Estimates from a network trained on simulations for materials that may not exist.

ML-r2SCAN run on MgNp3Si4 (P2_13) finished: reflectivity (650 nm) = 49.3 %
ML-r2SCAN run on Cr4CuSc2 (P-4m2) finished: reflectivity (650 nm) = 54.6 %
ML-r2SCAN run on Pt2RhTa2 (P4/mbm) finished: reflectivity (650 nm) = 51.0 %
ML-r2SCAN run on HoSSc3 (Pm-3m) finished: reflectivity (650 nm) = 50.4 %
ML-r2SCAN run on Sn4Sr5 (C2/m) finished: reflectivity (650 nm) = 45.0 %
ML-r2SCAN run on Mn2Pt2Sr (I4/mmm) finished: reflectivity (650 nm) = 47.6 %
ML-r2SCAN run on P4Pd2Y3 (Cm) finished: reflectivity (650 nm) = 42.4 %
ML-r2SCAN run on Cu7GaSb2 (I4/mmm) finished: reflectivity (650 nm) = 74.0 %
ML-r2SCAN run on CaCu3Mg (Imma) finished: reflectivity (650 nm) = 78.0 %
ML-r2SCAN run on LaYIn6 (P-6m2) finished: reflectivity (650 nm) = 71.1 %
ML-r2SCAN run on AlAu2Ca2 (C2/c) finished: reflectivity (650 nm) = 71.1 %
ML-r2SCAN run on C6IrNb7Sb4 (P2/m) finished: reflectivity (650 nm) = 53.5 %
ML-r2SCAN run on Pd15Pt2RuSc4Zr2 (Pbam) finished: reflectivity (650 nm) = 55.3 %
ML-r2SCAN run on CoCu4PdSe5 (I4mm) finished: reflectivity (650 nm) = 50.3 %
ML-r2SCAN run on BiMnSi (Pna21) finished: reflectivity (650 nm) = 56.5 %
ML-r2SCAN run on ZrRhNi2 (P21/m) finished: reflectivity (650 nm) = 58.0 %
ML-r2SCAN run on PtRhW2 (I4/mmm) finished: reflectivity (650 nm) = 61.3 %
ML-r2SCAN run on AlNbTi2 (P4/mmm) finished: reflectivity (650 nm) = 55.5 %
ML-r2SCAN run on Li3Ti2 (R-3m) finished: reflectivity (650 nm) = 60.3 %
ML-r2SCAN run on CoHfIrSi2 (I-4m2) finished: reflectivity (650 nm) = 50.9 %
ML-r2SCAN run on CaIn8Mn4 (I4/mmm) finished: reflectivity (650 nm) = 63.1 %
ML-r2SCAN run on V6W5In (Immm) finished: reflectivity (650 nm) = 59.1 %
ML-r2SCAN run on Co3Pt2Ti4Zr10 (Amm2) finished: reflectivity (650 nm) = 58.7 %
ML-r2SCAN run on CaLa2Zr (P4/mmm) finished: reflectivity (650 nm) = 66.4 %